Surrogate-model predictions

[surrogate DFT-HSE06] 4H-silicon carbide, Al-for-C substitution next to a Te-for-C substitution: association energy (Al(C)′ + Te(C)•• → (Al(C)–Te(C))•, > 0 is attractive) = 0.97 eV
[surrogate DFT-HSE06] m-hafnium oxide, Nb-for-Hf substitution next to a Zr-for-Hf substitution: association energy (neutral defects, > 0 is attractive) = 0 eV